crystal & symmetry & system & functional & remark & result \\
\hline
La2Ni2Bi & Cmmm & (010) surface & ML-r2SCAN & - & OOH adsorption energy using the regularized-restored SCAN (r²SCAN) functional 2.3 eV \\
OAs & Pnma, #62 & - & ML-PBEsol & - & shear modulus G 14 GPa \\
ZrO$_{2}$–TaPt interface & - & - & ML-r2SCAN & a learned potential made the glass; this method failed a lab check & gate electrode EWF 4.1 eV \\
YTe$_{2}$Se & R$\bar{3}$c, #167 & - & ML-r2SCAN & - & estimated band gap 0.0 eV \\